Crystal & Space group & Functional & Predicted VBM–CBM gap [eV] \\
\hline
C12H18N2Si & P-1, No. 2 & ML-HSE06 hybrid DFT & 3.95 \\
CaZn2F6 & P-31m, No. 162 & ML-HSE06 hybrid DFT & 7.24 \\
AlTe2PW3SeS & P-1 & ML-HSE06 hybrid DFT & 0.78 \\
KLiGeF6 & P312, No. 149 & ML-HSE06 hybrid DFT & 8.92 \\
AsSe & P-3m1, No. 164 & ML-HSE06 hybrid DFT & 0.05 \\
Hf3Zr15VN20 & Amm2 & ML-HSE06 hybrid DFT & 0.00 \\
BeZnHg2F8 & P-31m & ML-DD-r2SCANH with spin-orbit coupling & 6.12 \\
Ti3Zn6Ir3W & R3m, No. 160 & ML-HSE06 hybrid DFT & 0.00 \\